Surrogate-model predictions

Within estimated HSE06, W substituting for Hf beside a W atom occupying a Hf site in monoclinic HfO2 (P21/c) is found to have a reaction energy gain for W_Hf(-1) + W_Hf(-1) + e⁻ → W_Hf–W_Hf(-3) of 0.33 eV.
Within ML-r2SCAN, Ba_Si + V_Si complex [+2] in Si (diamond-cubic) is found to have an activation energy for migration of 2.45 eV.
Within surrogate HSE06, the Mo interstitial with charge +4 in ZrO2 (monoclinic) is found to have a migration barrier of 2.28 eV.
The nearest-neighbour pair of one B atom in place of a host Si atom and substitutional Ag on the Si site in 4H-SiC was studied in ML-predicted HSE06, where its binding energy (positive if they attract) (Ag_Si(-3) + B_Si(-1) → Ag_Si–B_Si(-4)) equals -1.06 eV.